Surrogate-model predictions

Within estimated HSE06, Ba on In's site next to Si on In's site in bixbyite In2O3 (space group Ia-3) (remark: shallow levels aren't counted) is found to have a +2/+1 charge-state transition energy above the VBM of 0.4 eV.

K substituting for Ti paired with Mo substituting for Ti in rutile TiO2 (space group P42/mnm) was studied in surrogate HSE06, where its binding energy of the +3 complex equals -0.04 eV.

A nearest-neighbor pair of P substituting for Si and Ag on the Si site in Si-I was studied in estimated HSE06, where its binding energy (positive if they attract) (Ag_Si(0) + P_Si(+1) → Ag_Si–P_Si(+1)) equals 0.68 eV.

Within estimated HSE06, Sn substituting for Hf directly beside N at a site normally held by O in monoclinic HfO2 (space group P21/c) (remark: shallow levels aren't counted) is found to have a ε(+2/-1) measured down from the conduction band edge of 3.95 eV.

Within ML-estimated HSE06, the Be_Zr-Sc_Zr pair in monoclinic ZrO2 (space group P21/c) is found to have a binding energy (positive if they attract) (Be_Zr(-2) + Sc_Zr(-1) → Be_Zr–Sc_Zr(-3)) of -0.19 eV.

Lu on Ge's site next to Sc on Ge's site in rutile GeO2 was studied in surrogate HSE06 (remark: shallow levels aren't counted), where its ε(-1/-2) referenced to the valence band edge equals 1.25 eV.

Within estimated hybrid DFT (HSE06), interstitial C next to interstitial vanadium (V, which isn't a vacancy) in MgO (space group Fm-3m) (remark: shallow levels aren't counted) is found to have a transition level above valence band (+3/+2) of 2.37 eV.

Within ML-HSE06, the +2 state of interstitial Ta in YOF (space group R-3m) (rhombohedral) is found to have a long-range migration barrier of 1.87 eV.

A nearest-neighbor pair of a N_S substitution and substitutional Hf on the Mo sublattice in 2H-MoS2 (space group P63/mmc) was studied in ML-estimated HSE06, where its energy lowering upon pairing, Hf_Mo(-1) + N_S(0) → Hf_Mo–N_S(-1) equals 0.54 eV.

Within surrogate HSE06, a complex of molybdenum replacing a gallium atom and a gallium atom at an interstitial site in β-Ga2O3 (space group C2/m) (remark: shallow levels aren't counted) is found to have a position of the +4/+3 level above the VBM of 1.75 eV.

Within surrogate HSE06, Hf on Ga's site next to interstitial Ga in wurtzite GaN is found to have a binding energy of the neutral pair of 0.65 eV.

B on N's site next to Ti on B's site in h-BN (space group P63/mmc) was studied in ML-HSE06, where its binding energy at E_F = the conduction band's bottom equals 0.28 eV.

Within ML-predicted HSE06, the nearest-neighbour pair of substitutional K on the Y site and a vacancy on the O sublattice in bixbyite Y2O3 (remark: shallow levels aren't counted) is found to have a 0/-1 thermodynamic level (from VBM) of 3.85 eV.

Within ML-predicted HSE06, interstitial H immediately neighbouring an extra Cu atom between lattice sites in diamond (remark: shallow levels aren't counted) is found to have a 0/-1 level, VBM-referenced of 5.29 eV.

Within surrogate HSE06, the Ti_Al-H_i pair in wurtzite AlN (space group P63mc) (remark: shallow levels aren't counted) is found to have a position of the +2/0 level above the VBM of 2.3 eV.

Tantalum on the hafnium site next to zinc substituting for zirconium in Hf0.5Zr0.5O2 in hafnia's polar orthorhombic form, with Hf and Zr in alternate (001) planes was studied in ML-HSE06 (remark: shallow levels aren't counted), where its energy of the 0/-1 transition above the valence band top equals 1.07 eV.

The 0 state of Zn interstitial in Si3N4 (space group P63/m) (β-phase) was studied in ML-predicted HSE06, where its long-range migration barrier equals 0.16 eV.

Within ML-HSE06, the Cl_F–V_F complex in charge state +1 in fluorite CaF2 is found to have a migration barrier of 1.52 eV.

A single Mg atom replacing Be next to the C_O substitutional defect in wurtzite BeO was studied in ML-estimated HSE06 (remark: shallow levels aren't counted), where its +4/+3 thermodynamic level below the CBM equals 8.62 eV.

Within ML-estimated HSE06, Zr atom at an interstitial site in the +4 charge state in orthorhombic Si2N2O is found to have a migration barrier of 1.53 eV.

Mn on Zn's site next to Sn on Zn's site in zinc-blende ZnS was studied in estimated HSE06, where its charge-conserving binding energy for Mn_Zn(0) + Sn_Zn(+1) → Mn_Zn–Sn_Zn(+1) equals 0.61 eV.

A complex of a N_Ge substitution and an oxygen atom at an interstitial site in zinc-blende SiGe (space group F-43m) (an ordered alloy) was studied in ML-estimated HSE06 (remark: shallow levels aren't counted), where its transition level above valence band (+1/0) equals 0.33 eV.

Within estimated HSE06, lithium at a copper site next to interstitial beryllium in cuprite Cu2O is found to have a binding energy of the 0 complex of 0.16 eV.

Within estimated DFT-HSE06, a carbon substitutional on oxygen complexed with a vanadium interstitial in wurtzite ZnO is found to have an E_bind for (C_{O}–vanadium_{i})⁺³ from C_{O}⁰ + vanadium_{i}⁺³ (positive = bound) of 1.2 eV.